# A fitted model's guesses for real and hypothetical materials (not first-principles results)

Task: estimate the ML-DFT (r2SCAN) result for TiGa<sub>3</sub> on top of AlAs(110).
Answer: interfacial energy γ 1.17 J/m²